{"formula": "rhombohedral PtO2N2", "sg": "No. 166", "case": "H_i defect", "xc": "ML-HSE06", "remark": "further charges may be stable", "transition level above valence band (0/-1) [eV]": 2.75}
{"formula": "rhombohedral Mg2PdCu3", "sg": "No. 166", "case": "(11-20) surface plane", "xc": "ML-r2SCAN", "surface energy [J/m2]": 1.45}